Machine-learning estimates, not calculations

Task: estimate the estimated HSE06 result for a complex of the As_N substitutional defect and a single Ca atom replacing Si at nearest-neighbour separation in orthorhombic Si2N2O (remark: shallow levels aren't counted).
Answer: transition level above valence band (+3/+2) 0.82 eV

Task: estimate the surrogate HSE06 result for substitutional O on the N sublattice beside Fe substituting for Al in wurtzite AlN.
Answer: stabilization energy of the pair in Fe_Al(-1) + O_N(-1) → Fe_Al–O_N(-2) 0.65 eV